## (010)-oriented orthorhombic MgAuAl2 surface (space group Cmcm)
ML-r2SCAN+rVV10 results
surface energy: 1.19 J/m2

## Pnma NiGe(101) on F-43m BN(110)
ML-r2SCAN+rVV10 with HSE06 band edges results
remark: this method failed a lab check
electron barrier: 2.95 eV

## ScAu4GaAl2 (space group R-3m)
ML-r²SCAN results
plasma frequency: 5.85 eV

## (10-10)-oriented hexagonal NaInPt6Ag2B2 surface (space group P6/mmm)
ML-r²SCAN results
surface energy: 1.27 J/m2